# ML estimates for real and hypothetical materials (not simulated directly)

I4/mmm Nd2O2Te(101) on F-43m CdSe(110) | ML-r2SCAN+rVV10 with HSE06 band edges (remark: 4f levels left out) | valence band offset of Nd2O2Te with respect to CdSe: 0.89 eV
Pnnm InS(010) on C2/c GdNbO4(110) | ML-r2SCAN+rVV10 with HSE06 band edges (remark: 4f levels left out) | valence band offset of InS with respect to GdNbO4: 1.51 eV
MoTe2(0001) [P63/mmc] covered by HfZrO4(001) [P-1] [baddeleyite (001)], coincidence cell 2 | ML-r2SCAN+rVV10 with HSE06 band edges | valence band offset of HfZrO4 with respect to MoTe2: -2.83 eV
Al2TiO5(010) [Cmcm] covered by CaSb2O6(10-11) [P-31m] | ML-r2SCAN+rVV10 with HSE06 band edges | valence band offset of CaSb2O6 with respect to Al2TiO5: -0.41 eV
BeGeAs2(101) [I-42d] covered by RbHgF3(100) [Pm-3m] | ML-r2SCAN+rVV10 with HSE06 band edges | valence band offset of RbHgF3 with respect to BeGeAs2: -1.77 eV
Si(110) [Fd-3m] covered by SiS2(010) [Ibam] | ML-r2SCAN+rVV10 with HSE06 band edges | valence band offset of SiS2 with respect to Si: -1.78 eV
CaSnO3(0001) [R-3] covered by RbAgO(110) [I4/mmm] | ML-r2SCAN+rVV10 with HSE06 band edges | valence band offset of RbAgO with respect to CaSnO3: 1.42 eV
Fm-3m BaO(100) on P6222 CrSi2(10-10) | ML-r2SCAN+rVV10 with HSE06 band edges | valence band offset of BaO with respect to CrSi2: -2.44 eV
ThOSe(001) [P4/nmm] covered by BeF2(10-10) [P3121] | ML-r2SCAN+rVV10 with HSE06 band edges | valence band offset of BeF2 with respect to ThOSe: -5.67 eV
CoAsS(010) [Pca21] covered by MgS(100) [Fm-3m] | ML-r2SCAN+rVV10 with HSE06 band edges | valence band offset of MgS with respect to CoAsS: -0.53 eV
ZnSiO3(110) [C2/c] covered by CdCN2(11-20) [R-3m] | ML-r2SCAN+rVV10 with HSE06 band edges | valence band offset of CdCN2 with respect to ZnSiO3: 2.12 eV
InGaSb2(100) [P-4m2] [zincblende (110)] covered by AgIn5Se8(001) [P-42m], coincidence cell 3 | ML-r2SCAN+rVV10 with HSE06 band edges | valence band offset of AgIn5Se8 with respect to InGaSb2: -1.15 eV
P63/m Sr3GaN3(0001) on Fm-3m LuN(100) | ML-r2SCAN+rVV10 with HSE06 band edges | valence band offset of Sr3GaN3 with respect to LuN: -1.01 eV
PbTe(110) [Fm-3m] covered by MnTiO3(01-12) [R-3] | ML-r2SCAN+rVV10 with HSE06 band edges | valence band offset of MnTiO3 with respect to PbTe: -1.41 eV
SnTe(110) [Fm-3m] covered by Ag2SiO3(011) [P212121] | ML-r2SCAN+rVV10 with HSE06 band edges | valence band offset of Ag2SiO3 with respect to SnTe: -1.89 eV
SrZnF4(001) [I41/a] covered by ZrO2(11-1) [P21/c] | ML-r2SCAN+rVV10 with HSE06 band edges | valence band offset of ZrO2 with respect to SrZnF4: 2.50 eV